formula & functional & remark & n-type Schottky barrier [eV] \\
\hline
Ti$_{5}$Ge$_{3}$ contact to SiGe(100) & ML-r²SCAN with HSE06 band edges & this method failed a lab check & 0.6 \\
Ta2AlC on Si(110) & ML-r²SCAN with HSE06 band edges & this method failed a lab check & 0.3 \\
ScAu on InAlP2(110) & ML-r²SCAN with HSE06 band edges & this method failed a lab check & 0.9 \\
Sr5Si3 on Ga2AsP(001) & ML-r²SCAN with HSE06 band edges & this method failed a lab check & 1.0 \\
Rh3Te2 on InAlAs2(001) & ML-r²SCAN with HSE06 band edges & this method failed a lab check & 0.7 \\
BeAu on Si(111) & ML-r²SCAN with HSE06 band edges & this method failed a lab check & 0.7 \\
PdCu3 on InGaP2(110) & ML-r²SCAN with HSE06 band edges & this method failed a lab check & 0.9 \\
YNi3 on Si(110), with segregated Ge & ML-r²SCAN with HSE06 band edges & this method failed a lab check & 0.4 \\
ScNiGa$_{2}$ contact to F-terminated diamond(110) & ML-r²SCAN with HSE06 band edges & this method failed a lab check & 0.7 \\
ScNi contact to BeTe(110) & ML-r²SCAN with HSE06 band edges & this method failed a lab check & 1.3 \\
Mo$_{2}$C contact to AlN(0001) & ML-r²SCAN with HSE06 band edges & this method failed a lab check & 2.4 \\
TiCu2Al on diamond(001) & ML-r²SCAN with HSE06 band edges & this method failed a lab check & 4.1 \\
ZrNi$_{2}$Ga contact to ZnS(110) & ML-r²SCAN with HSE06 band edges & this method failed a lab check & 1.2 \\
RuGa contact to ZnO(10$\bar{1}$0) & ML-r²SCAN with HSE06 band edges & this method failed a lab check & 0.0 \\
RhSn on InAlP2(001) & ML-r²SCAN with HSE06 band edges & this method failed a lab check & 1.2 \\
La5Si3 on 4H-SiC(0001) & ML-r²SCAN with HSE06 band edges & this method failed a lab check & 1.1 \\
Au$_{3}$Cu contact to c-BN(110) & ML-r²SCAN with HSE06 band edges & this method failed a lab check & 2.5 \\
ScNi contact to InP(100) & ML-r²SCAN with HSE06 band edges & this method failed a lab check & 0.1 \\
CrSi on Si(111), with segregated C & ML-r²SCAN with HSE06 band edges & this method failed a lab check & 0.5 \\
Sm contact to GaN(000$\bar{1}$) & ML-r²SCAN with HSE06 band edges & this method failed a lab check; 4f levels left out & 0.5 \\
Sr5Si3 on AlN(000-1) & ML-r²SCAN with HSE06 band edges & this method failed a lab check & 3.2 \\
PtIn$_{2}$ contact to GaAs(100) & ML-r²SCAN with HSE06 band edges & this method failed a lab check & 0.8 \\
Hf$_{5}$Si$_{3}$ contact to Si(111), with Ir segregated at the interface & ML-r²SCAN with HSE06 band edges & this method failed a lab check & 0.5 \\
La$_{3}$Sn$_{7}$ contact to CdZnTe$_{2}$(001) & ML-r²SCAN with HSE06 band edges & this method failed a lab check & 0.2 \\
ScGa contact to Si(111) & ML-r²SCAN with HSE06 band edges & this method failed a lab check & 0.3 \\
PdCu$_{3}$ contact to AlGaN$_{2}$(0001) & ML-r²SCAN with HSE06 band edges & this method failed a lab check & 2.0 \\
VPt on α-Ga2O3(11-20) & ML-r²SCAN with HSE06 band edges & this method failed a lab check & 0.7 \\
Ca2In on 6H-SiC(0001) & ML-r²SCAN with HSE06 band edges & this method failed a lab check & 1.0 \\
NbRh$_{3}$ contact to O-terminated diamond(111) & ML-r²SCAN with HSE06 band edges & this method failed a lab check & 3.8 \\
PdCoO2 on O-terminated diamond(110) & ML-r²SCAN with HSE06 band edges & this method failed a lab check & 3.4 \\
Ru on β-Ga2O3(-201) & ML-r²SCAN with HSE06 band edges & this method failed a lab check & 0.9 \\
TiNi$_{2}$Ga contact to α-Ga$_{2}$O$_{3}$(0001) & ML-r²SCAN with HSE06 band edges & this method failed a lab check & 0.3 \\